# Output of a DFT surrogate

the Al₀.₄₃₇₅Ga₀.₅₆₂₅As/gallium phosphide heterojunction, pseudomorphic on Al₀.₁₂₅Ga₀.₈₇₅P(001) was studied in ML-HSE06 + spin-orbit coupling (remark: this method failed a lab check), where its band offset CBM(GaP) − CBM(Al₀.₄₃₇₅Ga₀.₅₆₂₅As) equals 0.17 eV.